Formula & Space group & Case & Method & Result \\
\hline
AlAg$_{2}$BTe$_{4}$ & I$\bar{4}$, #82 & (301) facet & an ML model of the study of adsorption in HSE06+D4 (starting from r2SCAN's structures) & adsorption energy of H by HSE06+D4 0.15 eV \\
SnCa$_{3}$CoSi & R$\bar{3}$m, #166 & (0001) facet & an ML model of the study of adsorption in HSE06 (starting from r2SCAN's structures) & adsorption energy of O by HSE06 -1.08 eV \\
Hg$_{2}$Ag & I4/mcm, #140 & (102) facet & ML-RPBE & adsorption energy of H by RPBE 0.56 eV \\
Ga$_{2}$CoMg & P2$_{1}$/c, #14 & (010) facet & ML-DFT-r2SCAN & adsorption energy of H by r2SCAN -0.48 eV \\
Ta$_{2}$O$_{5}$ & C2/c, #15 & (100) facet & an ML model of the study of adsorption in HSE06+D4 (starting from r2SCAN's structures) & adsorption energy of O by HSE06+D4 3.06 eV \\
Th2Fe3Pt7Au & P1 & (1-10) surface & ML-DFT-r2SCAN & adsorption energy of F by r2SCAN -1.91 eV \\
Sn$_{2}$Y$_{3}$Nd$_{3}$Se$_{4}$ & Immm, #71 & (010) facet & an ML model of the study of adsorption in HSE06 (starting from r2SCAN+rVV10's structures) & adsorption energy of S by HSE06 -1.39 eV \\
Sn$_{2}$ZnSr$_{2}$ & C2/m, #12 & (101) facet & an ML model of the study of adsorption in HSE06+D4 (starting from r2SCAN's structures) & adsorption energy of H by HSE06+D4 -0.36 eV \\
MoBaO$_{4}$ & I4$_{1}$/amd, #141 & (101) facet & ML-DFT-r2SCAN & adsorption energy of NH3 by r2SCAN -0.82 eV \\
Bi$_{3}$Al$_{5}$O$_{12}$ & I2$_{1}$2$_{1}$2$_{1}$, #24 & (001) facet & ML-RPBE & adsorption energy of N by RPBE 2.07 eV \\
Nb$_{3}$Ge & P4$_{2}$/n, #86 & (130) facet & an ML model of the study of adsorption in HSE06+D4 (starting from r2SCAN+rVV10's structures) & adsorption energy of H by HSE06+D4 -1.30 eV \\
WTe & Pm$\bar{3}$m, #221 & (110) facet & ML-RPBE & adsorption energy of H by RPBE -0.12 eV \\
Sc4NbFeIr2Rh4 & Cmc21 & (100) surface & ML-RPBE & adsorption energy of OH by RPBE -1.47 eV \\
FeLa$_{2}$BO$_{6}$ & P2$_{1}$/c, #14 & (111) facet & an ML model of the study of adsorption in HSE06+D4 (starting from r2SCAN's structures) & adsorption energy of OH by HSE06+D4 0.72 eV \\
Ir$_{2}$Rh & Immm, #71 & (110) facet & ML-DFT-r2SCAN & adsorption energy of O by r2SCAN 0.44 eV \\
CdHf3N4 & Pm-3m & (310) surface & an ML model of the study of adsorption in HSE06 (starting from r2SCAN's structures) & adsorption energy of H by HSE06 -0.73 eV \\
Ga$_{2}$Mn$_{6}$CN & Fm$\bar{3}$m, #225 & (210) facet & ML-RPBE & adsorption energy of H by RPBE -0.40 eV \\
CdK$_{4}$SbAs & R3m, #160 & (0001) facet & an ML model of the study of adsorption in HSE06+D4 (starting from r2SCAN's structures) & adsorption energy of Cl by HSE06+D4 -1.30 eV \\
MoNa$_{3}$O$_{3}$N & Pmn2$_{1}$, #31 & (010) facet & an ML model of the study of adsorption in HSE06+D4 (starting from r2SCAN+rVV10's structures) & adsorption energy of S by HSE06+D4 0.30 eV \\
SbFe$_{2}$ & Fd$\bar{3}$m, #227 & (100) facet & ML-DFT-r2SCAN & adsorption energy of O by r2SCAN 0.04 eV \\
Au3Zn & I4mm & (112) surface & ML-RPBE & adsorption energy of H by RPBE 0.27 eV \\
Ni2Pt3 & P-3m1 & (11-21) surface & an ML model of the study of adsorption in HSE06 (starting from r2SCAN+rVV10's structures) & adsorption energy of H by HSE06 -0.60 eV \\
Pt$_{14}$Mo$_{5}$In$_{8}$HfY$_{6}$ & C2/m, #12 & (101) facet & ML-RPBE & adsorption energy of H by RPBE -0.60 eV \\
RhThBH$_{2}$ & P6$_{3}$/mmc, #194 & (10$\bar{1}$2) facet & an ML model of the study of adsorption in HSE06 (starting from r2SCAN's structures) & adsorption energy of S by HSE06 -2.46 eV \\